Values estimated by a neural network for possibly hypothetical materials (not calculations).

Mg3GeTe4 (Cmmm) / ML-r2SCAN+rVV10 shifted to the HSE06 gap / refractive index nc at 589 nm: 4.33